Surrogate-model predictions

ML-predicted r2SCAN+rVV10 run on ScAl₃(100) (Pm3̄m)/LuS(100) (Fm3̄m) stack finished: work of separation = 1.54 J/m²
ML-predicted r2SCAN+rVV10 run on F-43m BAs(100) on Cmmm CdUO4(010) finished: work of separation = 1.42 J/m²
ML-predicted r2SCAN+rVV10 run on YB₆(111) (Pm3̄m)/Ag₂SeO₄(001) (Fddd) stack (remark: this method failed a lab check: work of separation) finished: work of separation = 1.68 J/m²
ML-predicted r2SCAN+rVV10 run on P4/mmm NbIr(110) on Fd-3m Pd13Te3(100) finished: work of separation = 4.31 J/m²
ML-predicted r2SCAN+rVV10 run on I4/mcm V5Si3(100) on Fm-3m SrS(100) (remark: this method failed a lab check: work of separation) finished: work of separation = 1.37 J/m²
ML-predicted r2SCAN+rVV10 run on MoSi₂(101) (I4/mmm)/Hf₃AlN(010) (Cmcm) stack finished: work of separation = 4.83 J/m²
ML-predicted r2SCAN+rVV10 run on BaNiO₃(101̄0) (P6₃/mmc)/Ca₂SnO₄(010) (Pbam) stack finished: work of separation = 1.68 J/m²
ML-predicted r2SCAN+rVV10 run on P4/mbm Ta3B2(110) on P-6m2 MoP(10-11) finished: work of separation = 5.13 J/m²
ML-predicted r2SCAN+rVV10 run on KTbS₂(101̄4) (R3̄m)/BaPbO₃(001) (Imma) stack finished: work of separation = 0.93 J/m²
ML-predicted r2SCAN+rVV10 run on DyH₂(111) (Fm3̄m)/Os(0001) (P6₃/mmc) stack finished: work of separation = 3.27 J/m²
ML-predicted r2SCAN+rVV10 run on Sn(110) (I4₁/amd)/Nb₂AlC(0001) (P6₃/mmc) stack finished: work of separation = 3.36 J/m²
ML-predicted r2SCAN+rVV10 run on Ca(001) on MoN-ended MoN(11−20) (δ-MoN structure) (remark: this method has passed no lab check, and failed one on pairs that react) finished: work of separation = 2.14 J/m²